Approximate values from a learned model for possibly hypothetical materials:

We ran ML-r2SCAN on Bi2 Ca3 Mn1 O12 [P321] and found that its estimated energy band gap is 1.75 eV. When Co substituting for Si in C1 Si1 [F4̄3m] is calculated with ML-r²SCAN with HSE06 band edges (remark: further charges may be stable), the acceptor ionization energy (0/−) is 1.77 eV. We ran ML-r2SCAN on the (103) surface of Hf2In [I4/mmm] and found that its γ_surf is 1.62 J m-2. We ran ML-r2SCAN on Nb and Sc on each other's sites in F6 Nb2 Sc1 [P2₁/c] (charge: 0) and found that its antisite pair formation energy (nearby sites) is 1.36 eV.